Estimates from a network trained on simulations for materials that may not exist (not calculations)

* Na2CeMnO4 (P2/m): ML-r²SCAN+U electron effective mass m* 24.1 m0
* orthorhombic thallium(III) phosphate (Cmcm, No. 63): ML-r2SCAN meta-GGA electron effective mass m* 0.41 m0
* NH4Cl (P4/nmm): ML-r²SCAN+rVV10 electron effective mass m* 0.44 m0
* rhombohedral Lu4Hf3ZnSe13 (R3, No. 146): ML-r²SCAN+rVV10, without spin-orbit coupling, over all directions electron effective mass m* 0.75 m0
* rhombohedral Li2ZrI6 (R-3, No. 148): ML-r²SCAN+rVV10 electron effective mass m* 2.20 m0
* rhombohedral Ni6V2Mo2O17 (R32, No. 155): ML-r2SCAN meta-GGA electron effective mass m* 12.4 m0
* monoclinic Tl3In2I10Br5 (Cm, No. 8): ML-r²SCAN+rVV10 electron effective mass m* 0.78 m0
* GdBiTeO6 (P-31c): ML-r2SCAN meta-GGA electron effective mass m* 0.66 m0
* cubic ordered Zr0.5Ti0.5H2O3 (P-43m, No. 215): ML-r2SCAN meta-GGA electron effective mass m* 3.5 m0
* trigonal Cu2FeZrO4 (P-3m1, No. 164): ML-r²SCAN+U electron effective mass m* 3.7 m0
* RaPtH3 (I4/mmm): ML-r²SCAN+rVV10 electron effective mass m* 0.40 m0
* monoclinic LiZrF6·5H2O (C2, No. 5): ML-r²SCAN+U+rVV10 electron effective mass m* 34 m0